Surrogate-model predictions

beta-gallium oxide, (Ni_Ga + v_O) complex
functional: ML-estimated DFT-HSE06
complex binding energy (energy released on pairing) for (Ni_Ga–v_O)^{+1} from Ni_Ga^{-1} + v_O^{+2}: 1.47 eV

zinc blende ZnS [F-43m, no. 216], (Nb_Zn + Co_i) complex
functional: ML-estimated DFT-HSE06
complex binding energy (energy released on pairing) for (Nb_Zn–Co_i)^{+2} from Nb_Zn^{+1} + Co_i^{+1}: -0.29 eV

4H-SiC [P63mc], Au on Si's site next to interstitial H
functional: surrogate DFT-HSE06
complex binding energy (energy released on pairing) for (Au_Si–H_i)^{+1} from Au_Si^{0} + H_i^{+1}: 1.05 eV

monoclinic ordered Hf0.5Zr0.5O2 [Pc, no. 7], (Ga_Hf + F_i) complex, compositionally ordered alloy
functional: estimated DFT-HSE06
complex binding energy (energy released on pairing) for E_F at midgap: 0.17 eV

zinc blende boron nitride, (Sr_B + v_B) complex
functional: ML-DFT-HSE06
complex binding energy (energy released on pairing) for (Sr_B–v_B)^{-2} from Sr_B^{-1} + v_B^{-1}: 2.31 eV